# Output of a DFT surrogate for real and hypothetical materials (not simulated directly)

[ML-r2SCAN+rVV10] tetragonal LiCuAl2Se4 (I-4): Young's modulus (Y) = 65 GPa
[ML-r²SCAN] monoclinic La5Al3C4 (C2/m): Young's modulus (Y) = 94 GPa